These calculated values have been blurred a little, so none is exact.

The value we adopt for the approximate HSE06 binding energy (positive if they attract) (Y_La(0) + Y_La(+1) → Y_La–Y_La(+1)) of the Y_La-Y_La associate in hexagonal La2O3 (P-3m1, No. 164) is 0.51 eV.
Turning to the Zn–vacancy pair moving on the Ti sublattice in TiSi2 (Fddd, No. 70, C54), the approximate r2SCAN upper bound on the migration barrier (in all three dimensions) amounts to about 3.67 eV.
Checked the approximate r2SCAN binding energy (positive if they attract) (Al_Hf(-1) + N_O(+2) → Al_Hf–N_O(+1)) for the N_O-Al_Hf associate in ordered Hf0.5Zr0.5O2 (Pc, No. 7, an ordered alloy) and got 1.4 eV.
The transition level above valence band (+1/0) that approximate HSE06 assigns to the As_N-As_N associate in hexagonal GaN is 1.19 eV.
The migration barrier (along [0 0 1]) obtained with approximate HSE06 for Ga hopping between interstitial positions in SiO2 (P3221, No. 154, α-quartz, q = +1) is about 0.1 eV.
For the 2D heterostructure MoS2/WSe2, the approximate r2SCAN+rVV10 with HSE06 band edges electron barrier from the lower sheet into the upper is about -0.57 eV.
The entry for the H_i-P_Si associate in quartz (SiO2) (P3221, No. 154) (remark: P_Si–H_i(+2) is lower with its parts further apart) records the approximate PBE0 transition level above valence band (+2/0) as 3.92 eV.
The value we adopt for the approximate r2SCAN+rVV10 with HSE06 band edges electron barrier of Pb (001) bonded to corundum-structured Al2O3 (11−20) is 2.37 eV.
For the segregation energy (from the interior of Al0.25Ga0.75N) of the Al0.25Ga0.75N/GaN(0001) heterojunction with an interfacial P_N defect (2.85×10¹⁴ per cm²), approximate r2SCAN yields about -0.31 eV.
With the approximate HSE06 functional, the binding energy (positive if they attract) (between neutral defects) for C on S's site next to Re on Mo's site in 2H-MoS2 (P63/mmc) (remark: the donor level of Re_Mo is probably too deep) works out to about 0.6 eV.
Checked the approximate r2SCAN segregation energy (from the interior of In0.5Al0.5P) for the In0.5Al0.5P/In0.5Ga0.5P(001) heterojunction with an interfacial O_P defect (1.55×10¹⁴ per cm²) and got -0.05 eV.
If approximate HSE06 is used for the S_O-C_O associate in alpha-quartz SiO2 (P3221, No. 154), the resulting binding energy (positive if they attract) (between neutral defects) is 0.80 eV.
The approximate HSE06 result for the binding energy (positive if they attract) (between neutral defects) of the Sn_Zn-Sn_Zn associate in wurtzite ZnO is 0.1 eV.
Q: What is the approximate HSE06 + SOC hole barrier from the first layer into the second for In0.9375Al0.0625As/In0.5Ga0.5As0.6875Sb0.3125 on GaSb(001)? A: -0.31 eV.
In this work, the binding energy (positive if they attract) (B_Si(-1) + C_N(-1) → B_Si–C_N(-2)) for B on Si's site next to C on N's site in β-Si3N4 (P63/m) at the approximate HSE06 level is -0.26 eV.
